Machine-learning estimates, not calculations

ML-HSE06 gives the nearest-neighbour configuration of Cl occupying one Se site and the Te-on-Se substitution in sphalerite ZnSe a binding energy (positive if they attract) (Cl_Se(+1) + Te_Se(0) → Cl_Se–Te_Se(+1)) of 0.11 eV.
ML-estimated HSE06 predicts that C replacing a B atom paired with a Se_N substitution in hexagonal BN (remark: shallow levels aren't counted) has a CBM-referenced depth of ε(-1/-2) of 0.03 eV.
ML-estimated HSE06 predicts that the Hf-on-In substitution immediately neighbouring a vacant O site in bixbyite In2O3 has a binding energy (positive if they attract) (between neutral defects) of -0.56 eV.
ML-HSE06 predicts that a complex of B in place of one Al atom and a Ti atom occupying an Al site in α-Al2O3 (remark: shallow levels aren't counted) has a ε(+2/+1) referenced to the valence band edge of 0.42 eV.
estimated r2SCAN gives Nb_Ge bound to a nearest-neighbour Ge vacancy with charge 0 in Ge (Fd-3m) (diamond-cubic) a migration barrier of 1.45 eV.
ML-estimated HSE06 gives Cl on C's site next to Zr on C's site in 3C-SiC (remark: shallow levels aren't counted) a +3/+2 level relative to the VBM of 1.36 eV.
estimated HSE06 predicts that a complex of Te at a Si site and a Fe atom at an interstitial site in c-Si has a pair binding energy (Te_Si(+1) + Fe_i(0) → Te_Si–Fe_i(+1)) of 0.31 eV.
ML-HSE06 predicts that interstitial Mo in the +1 charge state in AlN (wurtzite) has a migration barrier of 2.03 eV.
ML-estimated HSE06 predicts that Sn replacing a C atom beside Ga on the C site in C (Fd-3m) has a pair binding energy at total charge -1 of -2.42 eV.
estimated HSE06 gives a nearest-neighbor pair of interstitial H and Hf on the Zn site in wurtzite ZnO a binding energy of the pair in charge state +3 of -0.91 eV.
ML-estimated HSE06 predicts that a nearest-neighbor pair of Zn at a Sr site and Y substituting for Ti in tetragonal SrTiO3 (I4/mcm) has a binding energy (positive if they attract) (Fermi level at the host's own trapped hole's level) of 0.42 eV.
estimated r2SCAN gives interstitial Ge atoms in charge state +2 in Y3Al5O12 (garnet) a long-range migration barrier of 0.99 eV.
ML-HSE06 gives the In_Hf-Be_i pair in monoclinic HfO2 (P21/c) (remark: shallow levels aren't counted) a transition level for -1/-2 relative to the VBM of 5.6 eV.
ML-HSE06 gives interstitial Nb carrying total charge +2 in InP (zinc-blende) a hopping barrier for long-range diffusion of 1.53 eV.
ML-HSE06 predicts that Be replacing a Ca atom paired with Sn replacing a Ca atom in fluorite CaF2 (remark: shallow levels aren't counted) has a +2/0 transition level relative to the CBM (downward) of 4.27 eV.
ML-estimated HSE06 gives a complex of Cl at a Sb site and O on the Sb site in cubic GaSb (remark: shallow levels aren't counted) a transition level below conduction band (0/-1) of 0.06 eV.
ML-HSE06 predicts that a single C atom replacing O next to an extra Mn atom between lattice sites in β-Ga2O3 (remark: shallow levels aren't counted) has a ε(0/-1) referenced to the valence band edge of 3.82 eV.
ML-r2SCAN predicts that Co_i(0) in GaN (wurtzite) has a diffusion barrier of 0.7 eV.
surrogate HSE06 gives Mo substituting for Ga adjacent to substitutional Cd on the Ga site in zinc-blende GaP (F-43m) a binding energy (positive if they attract) (between neutral defects) of 1.6 eV.
ML-estimated HSE06 predicts that the first-neighbour pair formed by substitutional S on the Si site and a single F atom replacing Si in zinc-blende SiGe (an ordered alloy) (remark: shallow levels aren't counted) has a transition level above valence band (+1/0) of 0.77 eV.
surrogate HSE06 gives Cl on O's site next to interstitial Co in baddeleyite (ZrO2) a binding energy for Cl_O(+1) + Co_i(+2) → Cl_O–Co_i(+3) of -0.27 eV.
surrogate HSE06 predicts that a complex of the Cu interstitial and the As-on-O substitution at nearest-neighbour separation in α-quartz SiO2 (remark: shallow levels aren't counted) has a 0/-2 level relative to the VBM of 6.77 eV.
ML-HSE06 predicts that a substitutional Hf impurity at the In site complexed with vanadium in an interstitial position in InGaZnO4 (P2/m) (ordered alloy) has a pair binding energy for (Hf_In–vanadium_i)⁴⁺ formed from Hf_In⁺ + vanadium_i³⁺ (energy released on pairing) of -0.84 eV.
estimated HSE06 predicts that Ta on Ga's site next to interstitial vanadium (V, which isn't a vacancy) in zinc-blende GaAs (F-43m) (remark: shallow levels aren't counted) has a (+/2+) defect level above the top of the valence band of 0.46 eV.
surrogate r2SCAN gives the +1 state of Sb_Be bound to a nearest-neighbour Be vacancy in BeO (P63mc) (wurtzite) an energy barrier for diffusion (excluding formation) of 3.7 eV.
ML-predicted HSE06 gives the Cd_Si substitutional defect in the first coordination shell of one Lu atom in place of a host Si atom in sinoite (Si2N2O) (remark: shallow levels aren't counted) a position of the +1/0 level above the VBM of 0.57 eV.
ML-estimated HSE06 gives the Cr interstitial and As at a site normally held by O on neighbouring sites in α-quartz GeO2 (remark: shallow levels aren't counted) an energy of the +3/+2 transition above the valence band top of 1.15 eV.
estimated r2SCAN gives F atom at an interstitial site [-1] in TiO2 (rutile) an activation energy for migration of 0.48 eV.
ML-HSE06 predicts that Sc on Y's site next to interstitial C in cubic Y2O3 has a charge-conserving binding energy for Sc_Y(0) + C_i(-2) → Sc_Y–C_i(-2) of 0.4 eV.
ML-predicted HSE06 gives one H atom in an interstitial position in the first coordination shell of substitutional Be on the Hf site in HfZrO4 (Pc) (an ordered alloy) (remark: shallow levels aren't counted) a ε(-1/-3) referenced to the valence band edge of 4.61 eV.
ML-predicted HSE06 predicts that a Zr_Al substitution beside a boron atom occupying an aluminum site in zinc-blende AlAs has a binding energy for B_Al(0) + Zr_Al(+1) → B_Al–Zr_Al(+1) of 0.11 eV.
ML-HSE06 predicts that Li substituting for Ga next to O replacing an As atom in CuAu-I ordered InGaAs2 (P-4m2) (an ordered alloy) has a E_B (neutral) of 1.96 eV.